Properties predicted by machine learning for known or invented materials (not simulated directly):

With ML-r2SCAN, we obtain for the (0001) surface plane of LuRu3B2 [P6/mmm] a WF of 3.78 eV.
Calculations on the (112) surface plane of Pd5ZnP [P4/mmm] with ML-r2SCAN yield a WF of 4.87 eV.
With ML-r2SCAN+rVV10, we obtain for the (116) surface plane of Ga2In [I4/mmm] a WF of 4.15 eV.
Calculations on the (110) surface plane of Al2OsRu [Fm-3m] with ML-r2SCAN yield a WF of 4.84 eV.
Calculations on the (20-21) surface of Ba [P63/mmc] with ML-r2SCAN yield a WF of 2.37 eV.
With ML-r2SCAN+rVV10, we obtain for the (0001) surface plane of GaNb2WSe6 [P-6] a WF of 4.91 eV.
Calculations on the (20-1) surface of Tl2F5 [C2/c] with ML-r2SCAN yield a WF of 6.30 eV.
Calculations on the (010) surface plane of Ti4N [Cmce] with ML-r2SCAN yield a WF of 3.58 eV.
Calculations on the (110) surface plane of Ti3Mo2Pt [P4/mmm] with ML-r2SCAN yield a WF of 4.42 eV.
With ML-r2SCAN, we obtain for the (110) surface plane of Y3Mg2Zn [P4/mmm] a WF of 3.57 eV.
With ML-r2SCAN, we obtain for the (001) surface plane of Ta8AsO [Pmma] a WF of 4.53 eV.
With ML-r2SCAN, we obtain for the (130) surface of Nd3WMn2B12 [Cmmm] a WF of 3.68 eV.
Calculations on the (01-12) surface plane of Ho3Cl2Sn [P-3m1] with ML-PBEsol yield a WF of 3.24 eV.
With ML-PBEsol, we obtain for the (11-2) surface plane of Ho2Sc2S5 [C2/m] a WF of 3.12 eV.
Calculations on the (110) surface plane of SrLa2Ga4 [Immm] with ML-r2SCAN yield a WF of 3.17 eV.
With ML-r2SCAN, we obtain for the (110) surface plane of RuAl12 [Im-3] a WF of 4.16 eV.